Machine-learning estimates, not calculations

According to ML-r2SCAN+rVV10, P-3m1 MgO$_{2}$H$_{2}$ (0001) with a P6/mmm MgB$_{2}$ (10-10) overlayer (remark: this method failed a lab check: work of separation) has a work of separation of 0.56 J/m².
At the ML-r2SCAN+rVV10 level, I-42m Cu$_{2}$ZnGeSe$_{4}$ (001) with a P2$_{1}$/m HfSe$_{3}$ (001) overlayer shows a work of separation of 0.35 J/m².
At the ML-r2SCAN+rVV10 level, Fm-3m Ba$_{2}$MgWO$_{6}$ (100) with an I4/mmm Hf$_{3}$Te$_{2}$ (001) overlayer (remark: this method failed a lab check: work of separation) shows a work of separation of 0.4 J/m².
According to ML-r2SCAN+rVV10, Pm-3m FeRh (100) with a Fm-3m Ni (111) overlayer has a work of separation of 4.88 J/m².
According to ML-r2SCAN+rVV10, Fd-3m Si (100) with a Pm-3m VIr$_{3}$ (111) overlayer (remark: this method failed a lab check: work of separation) has a work of separation of 3.63 J/m².
At the ML-r2SCAN+rVV10 level, F-43m ZnS (110) with a P4/mmm NbRu (101) overlayer (remark: this method failed a lab check: work of separation) shows a work of separation of 2.16 J/m².
According to ML-r2SCAN+rVV10, I4/mcm TiSb2(110) on Fm-3m Pd(111) has a work of separation of 3.41 J/m².
According to ML-r2SCAN+rVV10, R-3 Mo$_{3}$Te$_{4}$ (10-11) with a Pm-3m MgAg (100) overlayer has a work of separation of 1.26 J/m².
According to ML-r2SCAN+rVV10, F-43m HfPdSn (100) with a Fm-3m TiC (100) overlayer (remark: this method failed a lab check: work of separation) has a work of separation of 2.43 J/m².
At the ML-r2SCAN+rVV10 level, Fd-3m LaPt$_{2}$ (100) with a Pm-3m CoGa (110) overlayer shows a work of separation of 2.78 J/m².
According to ML-r2SCAN+rVV10, Fm-3m Au (111) with an I4/mcm Ta$_{2}$B (101) overlayer has a work of separation of 3.6 J/m².
According to ML-r2SCAN+rVV10, P4/nmm PbBrF(001) on R-3m TlBiS2(0001) has a work of separation of 0.22 J/m².
At the ML-r2SCAN+rVV10 level, Cmmm CdUO$_{4}$ (010) with a Pm-3m HoHg (110) overlayer (remark: this method failed a lab check: work of separation) shows a work of separation of 2.69 J/m².
At the ML-r2SCAN+rVV10 level, Pnma BaBr$_{2}$ (001) with a Pm-3m Ni$_{3}$Si (110) overlayer (remark: this method failed a lab check: work of separation) shows a work of separation of 0.95 J/m².
According to ML-r2SCAN+rVV10, P6$_{3}$/m PrBr$_{3}$ (10-11) with a Pm-3m CoGa (110) overlayer (remark: this method failed a lab check: work of separation) has a work of separation of 0.35 J/m².
At the ML-r2SCAN+rVV10 level, NiAl(110) on LiTaO3(11−20) (lithium niobate structure) (remark: this method failed a lab check: a work of adhesion's change between two substrates) shows a work of separation of 0.95 J/m².
At the ML-r2SCAN+rVV10 level, Im-3m K (100) with an I4/mcm Hf$_{2}$Ge (101) overlayer shows a work of separation of 0.68 J/m².
According to ML-r2SCAN+rVV10, F-43m AlSb(110) on I4/mmm Ba2ZrO4(001) has a work of separation of 0.67 J/m².
According to ML-r2SCAN+rVV10, Fm-3m YH$_{2}$ (110) with a Pm-3m PdCu$_{3}$ (110) overlayer has a work of separation of 2.86 J/m².
According to ML-r2SCAN+rVV10, Pnma Sr$_{2}$Si (001) with a Cmc2$_{1}$ WP$_{2}$ (010) overlayer (remark: this method failed a lab check: work of separation) has a work of separation of 1.71 J/m².
At the ML-r2SCAN+rVV10 level, P-3m1 La$_{2}$O$_{2}$Se (0001) with a P-3m1 Ta$_{2}$C (0001) overlayer (remark: this method failed a lab check: work of separation) shows a work of separation of 1.72 J/m².
At the ML-r2SCAN+rVV10 level, Fm-3m Th(100) on Pnma Co2Si(001) shows a work of separation of 3.86 J/m².
According to ML-r2SCAN+rVV10, Im-3m W(100) on Pn-3m Ag2O(100) (remark: this method failed a lab check: work of separation) has a work of separation of 4.5 J/m².
At the ML-r2SCAN+rVV10 level, P-4m2 InGaP2(100) [zincblende (110)] on Fddd RuAl2(111) shows a work of separation of 1.73 J/m².
According to ML-r2SCAN+rVV10, P63mc CdS(10-10) on F-43m AlAs(111)B has a work of separation of 1.44 J/m².
At the ML-r2SCAN+rVV10 level, P4$_{2}$/mnm MgSb$_{2}$O$_{6}$ (001) with a R-3m NaScO$_{2}$ (10-14) overlayer shows a work of separation of 1.69 J/m².
According to ML-r2SCAN+rVV10, R-3c Ni$_{3}$C (10-14) with a P6/mmm YbSi$_{2}$ (11-21) overlayer has a work of separation of 4.08 J/m².
According to ML-r2SCAN+rVV10, P6$_{3}$/mcm Y$_{5}$Si$_{3}$ (0001) with a P6$_{3}$/mmc Zr (0001) overlayer has a work of separation of 2.91 J/m².
At the ML-r2SCAN+rVV10 level, R-3m PdCoO$_{2}$ (01-15) with a Fm-3m Pt (100) overlayer shows a work of separation of 3.01 J/m².
At the ML-r2SCAN+rVV10 level, I-42d CuInSe$_{2}$ (110) with a Pm-3m RuAl (110) overlayer (remark: this method failed a lab check: work of separation) shows a work of separation of 1.9 J/m².
According to ML-r2SCAN+rVV10, Sr (001) bonded to rock salt-structured MgO (001) (remark: this method failed a lab check: a work of adhesion's change between two substrates) has a work of separation of 0.24 J/m².
According to ML-r2SCAN+rVV10, Fdd2 Y3Ge5(010) on Cmcm ScSi(010) has a work of separation of 1.61 J/m².